Learned estimates of DFT results for real and hypothetical materials (not calculations):

the Cmc2_1 BaZnF4 (010)/F-43m GaAs (110) interface was studied in ML-r²SCAN+rVV10 (remark: this method failed a lab check), where its interface separation energy equals 0.54 J/m2.
Within ML-r²SCAN+rVV10, the Pm-3m TbZn (100)/P3_221 SiO2 (01-11) interface (remark: this method failed a lab check) is found to have an interface separation energy of 2.60 J/m2.
Within ML-r²SCAN+rVV10, the Pm-3m RuAl (110)/R3c ZnSnO3 (11-20) interface (remark: this method failed a lab check) is found to have an interface separation energy of 2.75 J/m2.
Within ML-r²SCAN+rVV10, the Cmcm NiB (110)/C2/c Nb2O5 (100) interface (remark: this method failed a lab check) is found to have an interface separation energy of 1.27 J/m2.
Within ML-r²SCAN+rVV10, the P4/mmm FeNi (101)/Pnma LaRhO3 (100) interface, coincidence cell 3 (remark: this method failed a lab check) is found to have an interface separation energy of 2.88 J/m2.
Within ML-r²SCAN+rVV10, the P6_3/mmc Nd (0001)/Cmcm Ca3VN3 (010) interface (remark: this method failed a lab check) is found to have an interface separation energy of 1.36 J/m2.
Within ML-r²SCAN+rVV10, Fm-3m Pb(100) on Pm-3m TiTc(100) (remark: this method failed a lab check) is found to have an interface separation energy of 3.08 J/m2.
Within ML-r²SCAN+rVV10, the Fm-3m Yb (100)/Cmcm YSi (010) interface (remark: this method failed a lab check) is found to have an interface separation energy of 1.48 J/m2.
Within ML-r²SCAN+rVV10, the C2/c Y2SiO5 (20-1)/Pnma InSbS3 (001) interface (remark: this method failed a lab check) is found to have an interface separation energy of 0.58 J/m2.
Within ML-r²SCAN+rVV10, the Fm-3m Li3Sb (110)/Pm-3m Na3OCl (100) interface (remark: this method failed a lab check) is found to have an interface separation energy of 1.13 J/m2.
Within ML-r²SCAN+rVV10, Fm-3m Cu(111) on Cmcm NiB(110) (remark: this method failed a lab check) is found to have an interface separation energy of 3.24 J/m2.
the P6_322 CaTa4O11 (11-20)/R3m MoS2 (0001) interface was studied in ML-r²SCAN+rVV10 (remark: this method failed a lab check), where its interface separation energy equals 0.36 J/m2.
Within ML-r²SCAN+rVV10, the P6_3/mmc Cd (0001)/Pm-3m RuAl (110) interface (remark: this method failed a lab check) is found to have an interface separation energy of 2.35 J/m2.
Within ML-r²SCAN+rVV10, the P4/nmm BiOCl (001)/P6_3/m Si3N4 (10-10) interface (remark: this method failed a lab check) is found to have an interface separation energy of 0.48 J/m2.
Within ML-r²SCAN+rVV10, the P-4m2 Ga2AsP (001) [zincblende (100)]/R-3m CuGaO2 (11-20) interface (remark: this method failed a lab check) is found to have an interface separation energy of 1.22 J/m2.
Within ML-r²SCAN+rVV10, the C2/c BiO2 (100)/Immm RbO (013) interface (remark: this method failed a lab check) is found to have an interface separation energy of 0.71 J/m2.